Estimates, from a fitted model

Typical value at room temperature, ML-estimated formation energy of CeIn intermetallic: -0.52 eV/at.
Chapter 3 focuses on Be2P3Ir3, with an ML-estimated formation enthalpy of -0.46 eV/atom.
The ML-estimated formation enthalpy exhibited by tantalum tungsten oxide (Ta2WO8) (P1) is -2.74 eV/atom.
Among its properties, In2HgBr8 has an ML-estimated enthalpy of formation ΔH_f of -0.9 eV/atom.
The ML-estimated formation enthalpy of ErIO is of order -2.9 eV/atom.
Inset: Mn2TiAl intermetallic; ML-estimated formation enthalpy = -0.37 eV per atom.
# room-temperature ML-estimated ΔH_f for sodium strontium nitride (NaSrN)
value = '-0.44 eV atom⁻¹'
As discussed, the ML-estimated energy of formation of Ba4LiB3O9 is -3.1 eV/atom.
The ML-estimated enthalpy of formation from the elements of Ag3Pt intermetallic [Pm-3m] is 0.01 eV/atom (room temperature).
Lab notebook, p. 12: K10Al3Hg14Ir3B3, ML-estimated formation enthalpy = -0.02 eV/atom
Under ambient conditions, MnP2 has an ML-estimated enthalpy of formation from the elements of -0.40 eV/atom.
Re: ML-estimated formation enthalpy of xenotime-type ErAsO4
It's -2.7 eV atom⁻¹.
scandium bromide: ML-estimated formation enthalpy = -1.95 eV/atom
Cd3N2 is described by an ML-estimated formation enthalpy of 0.26 eV/atom.
The ML-estimated enthalpy of formation ΔH_f of SrBr2(H2O)2, for what it's worth, is -1.5 eV atom⁻¹.
For comparison, lithium gadolinium oxide (Li3GdO3) has an ML-estimated formation energy of -2.7 eV/atom.